Approximate values: calculated results with some random noise added.

What does approximate DFT-HSE06 give for the interface segregation energy with respect to a bulk-like site in GaAs of AlAs on (001) GaAs with Se substitution for As at the interface (impurity sheet density 1.56×10¹⁴ cm⁻²)? -0.01 eV.
The table lists the approximate DFT-r2SCAN energy of the lowest-lying structure found with net charge +1 and pair distance 5.02 Å, referenced to the closest pair for the complex formed by an oxygen vacancy and gallium at the zirconium position in m-O2Zr as about 1.13 eV.
As for P-4m2 HgCdTe2(100) [zincblende (110)] on Fd-3m MgAl2O4(110), the valence-band offset (HgCdTe2 minus MgAl2O4) with approximate r²SCAN+rVV10 with HSE06 band edges comes out at about 2.75 eV.
The predicted work of separation for cubic Lu2O3(100) deposited on hexagonal AlN(11-20), using approximate r²SCAN+rVV10, is about 1.02 J m-2.
Density functional theory with approximate r²SCAN (VASP, relaxed, k points: 4) puts the ΔSBH for electrons for B for Si in plane 1 (site 1, with 1 Ti, 1 Ge and 3 Si as neighbours) at a contact of amorphous Ti0.50(Si,Ge)0.50 on Si0.5Ge0.5, sample 18 at about 0.17 eV.
The approximate DFT-r2SCAN number for the three-dimensional migration energy of vacancy-mediated nitrogen diffusion on the silicon sublattice in 3C-CSi (q=-1, unpaired electrons: 2) is about 6.52 eV.
Based on approximate r²SCAN+rVV10 with HSE06 band edges, the p-type barrier height for anti-ThCr2Si2-type La2BiO2(103) deposited on cubic Li2S(110) (remark: this method failed a lab check: a barrier's change between two metals on one substrate) is estimated at about 2.68 eV.
System: B migration by the interstitial mechanism in NiSi (Pnma, orthorhombic); functional: approximate DFT-r2SCAN; migration barrier height along [1 0 0]: 0.89 eV.
The table lists the approximate DFT-r2SCAN three-dimensional migration energy for Ag migration by the interstitial mechanism in SiC (F-43m, 3C, charge +1) as about 1.1 eV.
The value we adopt for the approximate DFT-HSE06 energy difference ΔE (P site in the bulk-like region of InP minus main interfacial site) of Sb substituting for As or P at the In0.5Al0.5As/InP(001) interface (impurity sheet density 1.43×10¹⁴ cm⁻²) is about 0.06 eV.
The Eb for Ti_{Zr}^- + V_{O}^+ → (Ti_{Zr}–V_{O})^0 (energy released on pairing) that approximate PBE0 assigns to Ti on Zr's site next to a vacancy of O in monoclinic ZrO2 (P21/c) is 0.6 eV.
Note that the approximate DFT-HSE06 (3-/5-) transition level above the valence band for F on O's site next to a vacancy of Hf in HfSiO4 (I41/amd) (remark: F_O–v_Hf(-5) has rearranged away from the named sites; the host may rearrange around F_O–v_Hf(-5); F_O–v_Hf(-5) may not be converged) is 7.1 eV.
With approximate DFT-HSE06, the (+/0) donor level above the valence band for the complex formed by a nitrogen interstitial and a nitrogen interstitial in hexagonal GaN is about 2.6 eV.
Note that the approximate DFT-r2SCAN migration energy in the (1 0 0) plane for Ni_{i} diffusion in monoclinic HfO2 (q=0) is about 2.07 eV.
[approximate DFT-r2SCAN] The energy of the lowest-lying structure found with net charge +1 and pair distance 3.61 Å, referenced to the closest pair for the complex formed by nitrogen at the carbon position and a carbon-on-silicon antisite defect in 3C-CSi is 0.08 eV.
Modelling S migration by the vacancy mechanism in HfO2 (Pca21, polar orthorhombic, on O's site, paired with a vacancy of O, charge 0) (remark: At the highest saddle the closed shell isn't the lowest electronic state) with approximate DFT-r2SCAN, one finds that the highest transition-state energy among solute hops is 1.8 eV.
The approximate DFT-HSE06 result for the (0/-) acceptor level below the conduction band of the complex formed by tin on a lattice site and beryllium on a lattice site in diamond (C) is about 0.54 eV.
